Learned estimates of DFT results for known or invented materials.

Compound & Method & Valence offset (film less substrate) [eV] \\
\hline
La$_2$O$_2$S(01$\bar{1}$1) on top of GaAs(110) & ML-r²SCAN+rVV10 with HSE06 band edges & -1.97 \\